Estimated by a model fitted to DFT

- ScB₂(0001)/CuAu₃(100) interface: surrogate r2SCAN+rVV10 work of separation 3.93 J/m²
- Ta(100)/PdCu₃(100) interface: surrogate r2SCAN+rVV10 work of separation 3.98 J/m²
- PtSn(101̄1)/RhSi(100) interface: surrogate r2SCAN+rVV10 work of separation 2.49 J/m²
- Ta(110)/Cu₂ZnSnS₄(100) interface: surrogate r2SCAN+rVV10 (remark: this method failed a lab check: work of separation) work of separation 2.96 J/m²
- Cu3Au(111) on Mo-ended Mo3Si(001) (A15 structure): surrogate r2SCAN+rVV10 (remark: this method has passed no lab check, and failed one on pairs that react) work of separation 3.27 J/m²
- K₂SO₄(100)/MgAl₂O₄(111) interface: surrogate r2SCAN+rVV10 work of separation 1.85 J/m²
- Al(111)/Sr-terminated SrVO₃(001) stack: surrogate r2SCAN+rVV10 (remark: this method has passed no lab check, and failed one on pairs that react) work of separation 0.86 J/m²
- Fm-3m NaI(100) on Pnnm PtO2(110): surrogate r2SCAN+rVV10 work of separation 0.79 J/m²
- I41md NbP(101) on R-3 CrI3(0001): surrogate r2SCAN+rVV10 (remark: this method failed a lab check: work of separation) work of separation 0.51 J/m²
- MnBi(101̄0)/WSi₂(001) interface: surrogate r2SCAN+rVV10 work of separation 1.55 J/m²
- P63/mmc Be(0001) on Fd-3m YPt2(111): surrogate r2SCAN+rVV10 work of separation 3.73 J/m²
- tetragonal MoO₂(101)/SnO₂(100) interface: surrogate r2SCAN+rVV10 (remark: this method failed a lab check: work of separation) work of separation 2.42 J/m²
- Nb(111)/ZrTe(101̄0) interface: surrogate r2SCAN+rVV10 work of separation 2.03 J/m²
- C2/c MgGeO3(110) on I-42d AgGaS2(101): surrogate r2SCAN+rVV10 work of separation 0.71 J/m²
- I4/mmm Gd2BiO2(001) on I-42d MgSiAs2(101): surrogate r2SCAN+rVV10 (remark: this method failed a lab check: work of separation) work of separation 1.74 J/m²
- V₃Si(100)/Cs₂PbCl₆(100) interface: surrogate r2SCAN+rVV10 (remark: this method failed a lab check: work of separation) work of separation 0.76 J/m²
- B(112̄0)/Sr₃GeO(100) interface: surrogate r2SCAN+rVV10 work of separation 2.24 J/m²
- I4/mcm Cr5B3(001) on Pnma BiCuS2(001): surrogate r2SCAN+rVV10 (remark: this method failed a lab check: work of separation) work of separation 3.63 J/m²
- MnPd(001)/Al(100) interface: surrogate r2SCAN+rVV10 work of separation 4.68 J/m²
- RbTmO₂(101̄4)/AgScSe₂(101̄0) interface: surrogate r2SCAN+rVV10 work of separation 0.62 J/m²
- VP(101̄0)/AuSn(0001) interface: surrogate r2SCAN+rVV10 work of separation 1.87 J/m²
- Zr(101̄1)/Ti₅Si₃(101̄0) interface: surrogate r2SCAN+rVV10 work of separation 3.98 J/m²
- Cr(110)/brookite-structured TiO₂(001) stack: surrogate r2SCAN+rVV10 (remark: this method failed a lab check: a work of adhesion's change between two substrates) work of separation 2.22 J/m²
- Mg₃NF₃(100)/NiO(100) interface: surrogate r2SCAN+rVV10 work of separation 2.25 J/m²